Estimates, from a fitted model

For each compound: ML-estimated Poissons ratio; ML-estimated melting temperature [K]
SrV0.6Ru0.4O3 (Pnma) | 0.34 1866
Nb0.98Mn0.02C0.964 | 0.22 3607